Machine-learning estimates for materials that may not exist (not simulated directly)

ML-r²SCAN+rVV10 predicts that a (0001) slab of rhombohedral ZnPbSe2 (R-3m, rhombohedral) has a γ_surf of 0.37 J m-2.
ML-r2SCAN predicts that a (001) slab of tetragonal In12PdLa4 (P-42m, tetragonal) has a γ_surf of 0.85 J m-2.
ML-r2SCAN gives a (11-20) slab of rhombohedral MoDyC2 (R3m, rhombohedral) a γ_surf of 1.81 J m-2.
ML-r²SCAN+U gives the (010) surface of Ca6Zn3SnP4O21 (P-1) a γ_surf of 0.89 J m-2.